Estimated by a model fitted to DFT

When B on C's site next to Mg on Si's site in 4H-SiC is calculated with ML-estimated HSE06 (remark: shallow levels aren't counted), the transition level for -2/-3 relative to the VBM is 2.98 eV.
We ran surrogate HSE06 on the Y_Al-C_i pair in alpha-Al2O3 (R-3c) (remark: shallow levels aren't counted) and found that its ε(0/-1) referenced to the valence band edge is 5.06 eV.